# Learned estimates of DFT results for real and hypothetical materials (not calculations)

Calculations on C17H12ClNO [P-1, #2] with ML-r2SCAN+rVV10 yield a hole mass of 8.0 m_e.
With ML-r²SCAN, we obtain for RuLi2H4 [Cmcm, #63] a mean electron mass of 0.63 m_e.
With ML-r2SCAN+rVV10 with HSE06 band edges, we obtain for the Pnma SrRuO3(100)/R-3m RbHoSe2(10-14) interface (remark: this method failed a lab check; 4f levels left out) an electron barrier of 1.80 eV.
With an ML model of the study of a defect (r2SCAN, against HSE06's band edges, with one trapped carrier's self-interaction removed), we obtain for a lead-for-bismuth substitution (Pb_Bi) in Bi2Se3O10 [C2/c, #15] (remark: further charges may be stable) a defect's formation energy in mid-gap, under the growth that favours it of 0.05 eV.